Ca2Pt2Sn in No. 15, (11-2) surface by ML-r2SCAN+rVV10 => work function 3.6 eV